Estimates, from a fitted model

# ML-estimated shear modulus [GPa]
Fe2.925Ca0.0802Sr0.0008Mg0.069Al1.9Si3O12: 94
Fe2Si2.0517Ge0.8793: 107
SrGeS3: 19.4
Te3Al2Ge2: 16.9
Er3P2: 44.4
SnSb3Se4: 19.1
Sb0.95P0.05: 22.9
ZnNi2Sn2Mo: 61
Ru2AlB2: 127
CuTe4H8Cl2: 6.3
Co1.734Ir0.306Fe1.07Se0.89: 45.4
Ge2Cr (P6422): 91
Ti0.9Cu0.1: 44.1
K2Ba3Mg2V6O21: 30.9
Zr0.8Sc0.2O1.9009: 90
DyV: 25.7
BiMgO3: 62
Ti0.2325Bi0.6975O: 34.9
Ca2YCu3O7 (Pmmm): 66
BeGa2O4: 107
TaC0.9506Ni0.0294 (Fm-3m): 205
AlSi2: 45.2
Mg0.08Al1.99Hg0.592Fe0.18S0.148O4: 50
Mg8Al4Ge7: 35.7